# Learned estimates of DFT results for real and hypothetical materials (not simulated directly)

We ran ML-DFT (r2SCAN) on LaYPt2 (space group Pmc21, no. 26) and found that its intraband plasma frequency is 3.54 eV.
We ran ML-DFT (r2SCAN) on Al2IrPt3Ge4 (space group P-4m2, no. 115) and found that its intraband plasma frequency is 4.50 eV.
When NiCu2AsSe4 (space group I-42m, no. 121) is calculated with ML-r2SCAN+rVV10, the intraband plasma frequency is 2.02 eV.
We ran ML-DFT (r2SCAN) on Ti2Ni2GeSb (space group I-42d, no. 122) and found that its intraband plasma frequency is 2.62 eV.
We ran ML-r2SCAN, from the Fermi surface on Pt2Ga9 (space group P21/c, no. 14) and found that its average plasma frequency ωp is 3.88 eV.
We ran ML-DFT (r2SCAN) on La4Mg2P9Pt2Rh9 (space group P4/mmm, no. 123) and found that its intraband plasma frequency is 2.92 eV.
When La2Pd3ZnGe4 (space group P-4m2, no. 115) is calculated with ML-DFT (r2SCAN), the intraband plasma frequency is 4.54 eV.
We ran ML-DFT (r2SCAN) on Hf5B2C5 (space group Cmmm) and found that its intraband plasma frequency is 4.18 eV.
We ran ML-DFT (r2SCAN) on Sr2Zr6Zn9Rh7 (space group P42/mmc, no. 131) and found that its intraband plasma frequency is 2.72 eV.
We ran ML-DFT (r2SCAN) on La2Tl2In3Pd6Au8 (space group P1, no. 1) and found that its intraband plasma frequency is 3.64 eV.
We ran ML-DFT (r2SCAN) on LaY2VZn3Ga17 (space group Amm2, no. 38) and found that its intraband plasma frequency is 3.53 eV.
We ran ML-DFT (r2SCAN) on Mg8RuMn2 (space group Immm, no. 71) and found that its intraband plasma frequency is 3.32 eV.
When Ca2LaMg3 (space group P4/mmm, no. 123) is calculated with ML-DFT (r2SCAN), the intraband plasma frequency is 3.41 eV.
We ran ML-DFT (r2SCAN) on U10Zn2In3Co10 (space group P4/mmm, no. 123) and found that its intraband plasma frequency is 2.07 eV.
When Ba10Cu2Mo2As2N5 (space group I23, no. 197) is calculated with ML-DFT (r2SCAN), the intraband plasma frequency is 1.08 eV.
When Sr2Fe3Zr (space group R-3m) is calculated with ML-DFT (r2SCAN), the intraband plasma frequency is 2.30 eV.